P63/mmc BN(0001) on Fd-3m Si(100), fit 2 by ML-r2SCAN+rVV10 with HSE06 band edges → Ev(BN) - Ev(Si) -1.92 eV
MoB on AlSb(110) by ML-DFT (r2SCAN) → interface energy E_int 1.49 J m⁻²